Estimates, from a fitted model

For each compound: ML-estimated energy of formation [eV per atom]; ML-estimated average atomic volume [Å³]; ML-estimated thermal conductivity κ [W/m·K]; ML-estimated bulk modulus [GPa]; ML-estimated shear modulus [GPa]
I422 BaIr2F8, -2.27 14.16 1.4 49.8 17.3
ISeTb, -1.92 34.4 1.7 24.0 13.7
Al₃BRhWY, -0.61 15.38 16 146 90
Ba7Ta2O12, -3.19 17.43 1.3 92 40.8
NbOF3, -3.13 13.46 2.1 34.8 28.6
As₅LuO₁₄, -1.78 13.39 3.5 64 35.8
NbI₂ (niobium(II) iodide), -0.59 32.5 1.9 21.4 12.2
K2ErC2O6F, -2.50 14.11 1.3 54 26.3
vanadium hydride VH₅, 0.07 7.54 6.6 24.3 18.8
Ge3Sr5O11, -2.80 15.65 2.7 83 40.1
Lu2TiTe4O13, -2.15 14.13 1.1 57 37.3
intermetallic SmRh₈, -0.19 15.56 38 198 97
intermetallic BaPd, -0.58 30.4 1.4 36.1 14.9
intermetallic Ce₀.₉Sm₀.₁Al₂, -0.52 21.8 12 76 45.4
Ti₃P₄ (titanium(IV) phosphide), -1.08 15.92 7.6 117 77
intermetallic Ca₂Fe₁₇, 0.02 13.66 17 114 60